Estimates for ideal, clean interfaces

At the estimated r2SCAN+rVV10 level, P21/c Ba3P14(010) on P42/mnm SnO2(100) shows a work of separation of 0.9 J m-2.

According to estimated r2SCAN+rVV10, hexagonal ruthenium(10-10) covered by rhombohedral Pt2Te3(0001) has a work of separation of 2.2 J m-2.

According to estimated r2SCAN+rVV10, trigonal tellurium(10-10) covered by tetragonal Cu2HgSiTe4(001) has a work of separation of 0.4 J m-2.

At the estimated r2SCAN+rVV10 level, D0a TaNi3(001) covered by monoclinic molybdenum dioxide (10-1) shows a work of separation of 2.2 J m-2.

At the estimated r2SCAN+rVV10 level, Pm-3m YbHg(111) on P-31m SrSb2O6(11-20) (remark: this method failed a lab check: work of separation) shows a work of separation of 2.7 J m-2.

According to estimated r2SCAN+rVV10, C15 MgCu2(111) covered by cubic lanthanum monoselenide (100) has a work of separation of 1.7 J m-2.

At the estimated r2SCAN+rVV10 level, a rhenium(0001) coating on calcium molybdate (001) (remark: this method failed a lab check: a work of adhesion's change between two substrates) shows a work of separation of 1.1 J m-2.

According to estimated r2SCAN+rVV10, Pm-3m LaPd3(111) on P4bm Ba2TiSi2O8(110) (remark: this method failed a lab check: work of separation) has a work of separation of 1.7 J m-2.

According to estimated r2SCAN+rVV10, orthorhombic palladium monosilicide (011) covered by orthorhombic IrGe(011) has a work of separation of 3.6 J m-2.

At the estimated r2SCAN+rVV10 level, CrB-type tantalum monoboride (010) covered by hexagonal tantalum disilicide (10-10) shows a work of separation of 4.7 J m-2.

At the estimated r2SCAN+rVV10 level, a thallium(0001) coating on lithium gallate (100) (remark: this method failed a lab check: a work of adhesion's change between two substrates) shows a work of separation of 1 J m-2.

At the estimated r2SCAN+rVV10 level, a tin(100) coating on Pd-terminated PdCoO2(0001) (remark: this method has passed no lab check, and failed one on pairs that react) shows a work of separation of 3.9 J m-2.

According to estimated r2SCAN+rVV10, antifluorite potassium sulfide (111) covered by hexagonal niobium disilicide (10-11) (remark: this method failed a lab check: work of separation) has a work of separation of 0.6 J m-2.

At the estimated r2SCAN+rVV10 level, chalcopyrite-type CuPN2(110) covered by orthorhombic copper monotelluride (001) (remark: this method failed a lab check: work of separation) shows a work of separation of 0.5 J m-2.

According to estimated r2SCAN+rVV10, R-3m NaTmS2(10-14) on R-3m NaHoS2(10-14) has a work of separation of 1.3 J m-2.

According to estimated r2SCAN+rVV10, orthorhombic Ag2BaSnS4(100) covered by cubic TiRu(110) (remark: this method failed a lab check: work of separation) has a work of separation of 2.3 J m-2.

At the estimated r2SCAN+rVV10 level, triclinic HZO(110) [baddeleyite (110)] covered by hexagonal tantalum disilicide (10-11) (remark: this method failed a lab check: work of separation) shows a work of separation of 1.5 J m-2.

According to estimated r2SCAN+rVV10, a zinc(0001) coating on barium oxide (110) (remark: this method failed a lab check: a work of adhesion's change between two substrates) has a work of separation of 1.1 J m-2.

According to estimated r2SCAN+rVV10, P-6m2 WC(10-10) on P63/mmc Lu(10-11) has a work of separation of 4.3 J m-2.

At the estimated r2SCAN+rVV10 level, Fm-3m InTe(100) on Fm-3m Ag(100) shows a work of separation of 1.1 J m-2.

According to estimated r2SCAN+rVV10, FeB-type zirconium monogermanide (001) covered by L12 NbIr3(110) has a work of separation of 4.1 J m-2.

At the estimated r2SCAN+rVV10 level, R-3m GeSb2Te4(0001) on Cc Cu2SiS3(010) shows a work of separation of 0.3 J m-2.

According to estimated r2SCAN+rVV10, orthorhombic chrome carbide (100) covered by monoclinic Ni3Sn4(001) has a work of separation of 3.4 J m-2.

According to estimated r2SCAN+rVV10, loellingite iron diarsenide (010) covered by tetragonal Zr3Te(110) (remark: this method failed a lab check: work of separation) has a work of separation of 3.2 J m-2.